Machine-learning estimates for real and hypothetical materials:

1. Pd2Pt8Al in C2/m: ML-DFT-r2SCAN plasma energy ħω_p 3.6 eV
2. Ca3Pd3Ge2Si in P-62m: ML-DFT-r2SCAN plasma energy ħω_p 4.2 eV
3. Zn2Pd3Au4 in C2/m: ML-DFT-r2SCAN plasma energy ħω_p 6.3 eV
4. Ta4W5V4 in C2/m: ML-DFT-r2SCAN plasma energy ħω_p 4.6 eV
5. Y9Zr6Ge3N11 in Pm-3m: ML-DFT-r2SCAN plasma energy ħω_p 3.3 eV
6. Ca3Mn2Ga2 in C2/m: ML-DFT-r2SCAN plasma energy ħω_p 2.3 eV
7. MgAg4Ga5 in P63/mmc: ML-DFT-r2SCAN plasma energy ħω_p 6.2 eV
8. Dy3Y3Al4Si8Ni4 in Immm: ML-DFT-r2SCAN plasma energy ħω_p 2.8 eV